Neural-network predictions for possibly hypothetical materials

Within ML-r²SCAN+rVV10, against HSE06's band edges, interstitial F (Fᵢ) in orthorhombic Cu2 Mg1 Si1 Te4 (Pmn2₁) is found to have a depth of the deepest CTL from the closest band edge of 0.313 eV.
monoclinic C1 In2 S1 Se1 (C2) was studied in ML-r²SCAN + SOC, where its valence-band spin-splitting energy equals 2.18 meV.